Values estimated by a neural network for materials that may not exist (not simulated directly).

Calculations on monolayer GeSe on IrTe2 with ML-r2SCAN+rVV10 yield an unrelaxed work of adhesion of 0.40 J/m^2.